Machine-learned estimates follow: all values approximate what the named method would give, and none is a calculation or measurement. Some random noise has been added.

The ML-HSE06 data give the pair binding energy for substitutional Ge on the Zn site directly beside As on the Ga sublattice in crystalline InGaZnO4, with Ga and Zn ordered in rows (remark: all defects neutral) as 1.05 eV.
With ML-r2SCAN, the interfacial work of separation (both surfaces relaxed, impurity retained by the one that binds it more strongly) for Ga(010) on MgF2(110) (rutile structure) with C at an areal density of 12.6 nm^-2 where the two meet (remark: not checked against measurements) is 0.2 J/m².
Our ML-r2SCAN estimate of the interface segregation energy (lowest-energy interface site minus semiconductor bulk site) for Cu at an interstitial site sitting between the YIr film and the Si(001) surface (remark: an idealized interface) is -2.1 eV.
The defect-pair binding energy (all species neutral, positive for attraction) obtained with ML-HSE06 for the centre in CeO2 resulting from the capture of an extra Ti atom between lattice sites by an empty Ce lattice site is 7.5 eV.
The ML-r2SCAN+rVV10 number for the relaxed separation work (lower of the values for leaving the impurity on the film or on the substrate) of an interface holding 4.8e14 atoms/cm² of H between Au(111) and Ti-ended Ti2SC(0001) (211 MAX structure) (remark: this method has passed no lab check, and failed one on pairs that react) is about 2.7 J/m².
The defect binding energy (pair and separate parts all uncharged, positive means bound) obtained with ML-HSE06 for the nearest-neighbour configuration of Mn at an interstitial site and the Ag_i defect in zinc-blende ZnTe is 0.64 eV.
For the neutral-pair binding energy (positive when the pair is more stable than its separate neutral parts) of a substitutional In atom in the first coordination shell of the N-on-Ge substitution in germanium, ML-HSE06 yields about 1.6 eV.
ML-HSE06 | Se at a site normally held by N and an interstitial Fe atom side by side in AlN (P63mc) | complex binding energy (sum of the two neutral formation energies minus that of the neutral pair) | 0.1 eV
The ML-r2SCAN number for the relaxed separation work (lower of the values for leaving the impurity on the film or on the substrate) of a film of Pt(111) on WO3(001) (monoclinic tungsten trioxide structure) with a sheet density of 6.5e14 Cl atoms per cm² at the interface (remark: not checked against measurements) is 0.17 J/m2.
If you need the interfacial dopant segregation energy for Be on a host lattice site sitting between the amorphous TiO2 film and the Si(001) surface (remark: an idealized interface; a learned potential made the glass), ML-r2SCAN gives -0.9 eV.
The ML-HSE06 result for the neutral-state binding energy of cuprite Cu2O containing the B interstitial and an extra Al atom between lattice sites as nearest neighbours is 1.8 eV.
